Estimated by a model fitted to DFT

At the ML-predicted DFT-HSE06 level, Mn on B's site next to Ti on B's site in h-BN (P63/mmc) shows a pair binding energy ((Mn_B-Ti_B)⁻ formed from Mn_B⁻ + Ti_B⁰, isolated defects minus complex) of 0.98 eV.